Here we consider ThPt2, which has an ML-estimated enthalpy of formation ΔH_f of -1.31 eV/atom.